Estimated by a model fitted to DFT

compound  symmetry  case  theory  result
GaSb  F-43m  P migration by the interstitial mechanism, zinc-blende, charge +1  surrogate r2SCAN  diffusion barrier 0.49 eV
HfO2  -  mobile interstitial Re with charge +2, monoclinic  ML-r2SCAN  activation energy for migration 3.23 eV
ZnTe  -  vacancy-assisted Mo on Zn sites (with V_Zn) carrying total charge -2, zinc-blende  surrogate r2SCAN  migration energy 1.47 eV
SnO2  P42/mnm  K atom at an interstitial site carrying total charge +1, rutile  ML-r2SCAN  kinetic barrier to long-range diffusion 0.5 eV
SnO  P4/nmm  diffusing La interstitials in the +3 charge state, tetragonal  surrogate HSE06  rate-limiting migration barrier 1.14 eV
CaF2  Fm-3m  Br on interstitial sites carrying total charge -1, fluorite-type  estimated r2SCAN  rate-limiting migration barrier 0.88 eV
TiC  Fm-3m  O migration by the vacancy mechanism, rock-salt, on Ti's site, paired with a vacancy of Ti  ML-predicted r2SCAN  rate-limiting migration barrier 5.17 eV
TiO2  I41/amd  As interstitial in the +3 charge state, anatase  surrogate r2SCAN  activation energy for migration 1.39 eV